Properties predicted by machine learning for materials that may not exist (not first-principles results).

Mg3Se2Te (space group Cc); ML-r²SCAN and r²SCAN+rVV10; static k value 6.9
Ba2Ca3Pt4 (space group P21/c); ML-r2SCAN meta-GGA; plasma frequency ωp 1.93 eV
CaAgSb (space group Pnma), Sr on Ca's site; ML-DD-RSH-CAM (remark: further charges may be stable); donor level (+1/0) above Ev 0.01 eV
amorphous Ge18As18Te64; ML-r²SCAN+D3 (remark: a learned potential made the glass); energy of formation 0.09 eV atom⁻¹